These calculated values have been blurred a little, so none is exact

Calculations on Sr on Hf's site next to Ti on Hf's site in monoclinic HfO2 [P21/c] with approximate HSE06 (remark: the host may rearrange around Sr_Hf–Ti_Hf(+1); a lower state of Sr_Hf–Ti_Hf(+1) may be missing; the host may rearrange around Sr_Hf(+1)) yield a pair binding energy (($\mathrm{Sr_{Hf}}$–$\mathrm{Ti_{Hf}}$)$^{+}$ formed from $\mathrm{Sr_{Hf}}^{+}$ + $\mathrm{Ti_{Hf}}^{0}$, > 0 is attractive) of 0.2 eV.
Calculations on the Zn–As complex ($\mathrm{Zn_{Si}}$–$\mathrm{As_{Si}}$) in c-elemental silicon with approximate HSE06 yield a pair binding energy (($\mathrm{As_{Si}}$–$\mathrm{Zn_{Si}}$)$^{0}$ formed from $\mathrm{As_{Si}}^{+}$ + $\mathrm{Zn_{Si}}^{-}$, > 0 is attractive) of 1.27 eV.
Calculations on the Li–In complex ($\mathrm{Li_{Ga}}$–$\mathrm{In_{Ga}}$) in wurtzite gallium mononitride [P6$_{3}$mc] with approximate HSE06 yield a pair binding energy (($\mathrm{In_{Ga}}$–$\mathrm{Li_{Ga}}$)$^{2-}$ formed from $\mathrm{In_{Ga}}^{0}$ + $\mathrm{Li_{Ga}}^{2-}$, > 0 is attractive) of 0.16 eV.
With approximate HSE06, we obtain for Ge interstitial migration in θ-aluminium oxide (q=0) a ΔE$_{m}$ ([0 1 0] direction) of 0.8 eV.
With approximate r2SCAN, we obtain for Al-vacancy-assisted migration of Al-site Hf in wurtzite aluminium nitride (q=-2) an E$_{m}$ (3D) of 2.81 eV.
Calculations on the B–Al complex ($\mathrm{B_{Si}}$–$\mathrm{Al_{Si}}$) in 4H-carborundum with approximate HSE06 yield a pair binding energy (($\mathrm{Al_{Si}}$–$\mathrm{B_{Si}}$)$^{-}$ formed from $\mathrm{Al_{Si}}^{-}$ + $\mathrm{B_{Si}}^{0}$, > 0 is attractive) of 0.34 eV.
With approximate HSE06, we obtain for the Y–C complex ($\mathrm{Y_{Zr}}$–$\mathrm{C_{O}}$) in ordered Hf$_{0.5}$Zr$_{0.5}$O$_{2}$ [Pc] (an ordered alloy) a (-/+) defect level above the top of the valence band of 3.52 eV.